Machine-learning estimates, not calculations

Crystal & Method & Remark & Result \\
\hline
RbH(100) (Fm-3m)/Tl₂PtCl₆(100) (Fm-3m) interface & surrogate r²SCAN+rVV10 & - & work per unit area to separate the interface into two free surfaces 0.37 J m⁻² \\
NdSe(100) (Fm-3m)/Sb₂TeSe₂(0001) (R3m) interface & surrogate r²SCAN+rVV10 & this method failed a lab check: work of separation & work per unit area to separate the interface into two free surfaces 0.74 J m⁻² \\
P4/mmm FePd(101) on P4/mmm TiAlN2(001) [rock salt (100)] & surrogate r²SCAN+rVV10 & - & work per unit area to separate the interface into two free surfaces 2.41 J m⁻² \\
R-3m PtCoO2(0001) on I4/mcm Mo5Si3(100) & surrogate r²SCAN+rVV10 & - & work per unit area to separate the interface into two free surfaces 6.1 J m⁻² \\
LaRh₂(110) (Fd-3m)/CuInS₂(110) (I-42d) interface & surrogate r²SCAN+rVV10 & this method failed a lab check: work of separation & work per unit area to separate the interface into two free surfaces 2.16 J m⁻² \\
BaNbO₃(100) (Pm-3m)/TiC(100) (Fm-3m) interface & surrogate r²SCAN+rVV10 & - & work per unit area to separate the interface into two free surfaces 1.95 J m⁻² \\
LaZn₅(10-10) (P6/mmm)/V(111) (Im-3m) interface & surrogate r²SCAN+rVV10 & - & work per unit area to separate the interface into two free surfaces 3.65 J m⁻² \\
Sr(0001) (P6₃/mmc)/TaAs₂(20-1) (C2/m) interface & surrogate r²SCAN+rVV10 & - & work per unit area to separate the interface into two free surfaces 2.25 J m⁻² \\
Hf₅Si₃(0001) (P6₃/mcm)/Rh(111) (Fm-3m) interface & surrogate r²SCAN+rVV10 & - & work per unit area to separate the interface into two free surfaces 5.11 J m⁻² \\
W₂C(111) (Pbcn)/InBi(001) (P4/nmm) interface & surrogate r²SCAN+rVV10 & - & work per unit area to separate the interface into two free surfaces 2.31 J m⁻² \\
LaRh(010) (Cmcm)/Nb₂C(011) (Pnma) interface & surrogate r²SCAN+rVV10 & - & work per unit area to separate the interface into two free surfaces 2.33 J m⁻² \\
TaS₂(0001) (P6₃/mmc)/Nb₃Si₂(100) (P4/mbm) interface & surrogate r²SCAN+rVV10 & - & work per unit area to separate the interface into two free surfaces 2.24 J m⁻² \\
YSb(100) (Fm-3m)/NbC(100) (Fm-3m) interface & surrogate r²SCAN+rVV10 & - & work per unit area to separate the interface into two free surfaces 1.02 J m⁻² \\
WN(0001) (P-6m2)/TlBr(100) (Pm-3m) interface & surrogate r²SCAN+rVV10 & this method failed a lab check: work of separation & work per unit area to separate the interface into two free surfaces 0.79 J m⁻² \\
Ti₂AlN(0001) (P6₃/mmc)/GaAs(111)B (F-43m) interface & surrogate r²SCAN+rVV10 & this method failed a lab check: work of separation & work per unit area to separate the interface into two free surfaces 3.69 J m⁻² \\
Au(001)/B-terminated MgB₂(10−14) & surrogate r²SCAN+rVV10 & this method has passed no lab check, and failed one on pairs that react & reversible work per unit area to separate the interface into two free surfaces 2.45 J m⁻² \\
P63/mmc Hf(10-11) on I4/mcm Cr5B3(101) & surrogate r²SCAN+rVV10 & - & work per unit area to separate the interface into two free surfaces 5.33 J m⁻² \\
R-3m Ti5Al2C3(0001) on P63/mcm Hf5Ge3(0001) & surrogate r²SCAN+rVV10 & - & work per unit area to separate the interface into two free surfaces 3.88 J m⁻² \\
Zn(0001)/ZrC(001) & surrogate r²SCAN+rVV10 & this method has passed no lab check, and failed one on pairs that react & reversible work per unit area to separate the interface into two free surfaces 1.79 J m⁻² \\
BiO₂(111) (C2/c)/NaCl(100) (Fm-3m) interface & surrogate r²SCAN+rVV10 & - & work per unit area to separate the interface into two free surfaces 0.41 J m⁻² \\
Ta₂GaC(0001) (P6₃/mmc)/ScSi(010) (Cmcm) interface & surrogate r²SCAN+rVV10 & - & work per unit area to separate the interface into two free surfaces 3.17 J m⁻² \\
BaBr₂(101) (Pnma)/AlN(10-10) (P6₃mc) interface & surrogate r²SCAN+rVV10 & - & work per unit area to separate the interface into two free surfaces 0.94 J m⁻² \\
PdTe(10-10) (P6₃/mmc)/InGaN₂(010) (Pmc2₁) [wurtzite (10-10)] interface & surrogate r²SCAN+rVV10 & this method failed a lab check: work of separation & work per unit area to separate the interface into two free surfaces 1.27 J m⁻² \\
La(100) (Fm-3m)/Sr₂Nb₅O₉(001) (P4/mmm) interface & surrogate r²SCAN+rVV10 & - & work per unit area to separate the interface into two free surfaces 1.98 J m⁻² \\